# Estimates from a network trained on simulations for real and hypothetical materials (not calculations)

ML-r2SCAN run on LaMg2Pd9 (P4/mmm) finished: plasma energy ħω_p = 3.75 eV
ML-r²SCAN, from the Fermi surface run on tetragonal Ti2CO (I41/amd) finished: average plasma frequency = 5.36 eV
an ML model of a dielectric-dependent hybrid with spin–orbit coupling run on β-(Al0.75Ga0.25)2O3/β-(Al0.375Ga0.625)2O3 heterojunction, coherently strained to (−201)-oriented β-AlIn0.25Ga0.75O3 (remark: this method failed a lab check) finished: valence-band edge of β-Al1.5Ga0.5O3 above that of β-Al0.75Ga1.25O3 = -0.26 eV
ML-r2SCAN run on BaAgC (P21/m) finished: plasma energy ħω_p = 3.35 eV
ML-r2SCAN run on KInSe2O8 (P-1) finished: hole effective mass = 5.5 m_0
ML-r²SCAN+rVV10 run on orthorhombic GaZnSr2 (Amm2), (001) surface finished: surface energy γ = 0.46 J/m2
ML-r2SCAN run on orthorhombic PbZrHf2 (Cmcm), (041) surface finished: work function = 3.82 eV
ML-r2SCAN run on tetragonal Co2CaGeP (I4mm) finished: predicted energy gap = 0.00 eV
ML-HSE06 with spin–orbit coupling run on In0.4375Al0.5625As/In0.375Al0.5625Ga0.0625As on In0.5Al0.5P(001) (remark: this method failed a lab check) finished: valence-band edge of In0.4375Al0.5625As above that of In0.375Al0.5625Ga0.0625As = 0.00 eV
ML-r2SCAN run on trigonal Ir3Nb2Li (P-3m1), (01-11) surface finished: work function = 3.95 eV
ML-r²SCAN with hybrid band edges run on WSe2 monolayer/a-BO1.29N0.14 interface (remark: a learned potential made the glass; this method failed a lab check) finished: conduction band discontinuity (barrier for electrons) = 2.66 eV
ML-r²SCAN+rVV10 run on amorphous In50Mg31Si19 oxide (remark: a learned potential made the glass) finished: material density = 5.08 g/cm3